Learned estimates of DFT results for possibly hypothetical materials (not simulated directly):

With ML-r²SCAN+U and HSE06, we obtain for Dy2LaVO6 (space group R3) an ε_s of 20.3.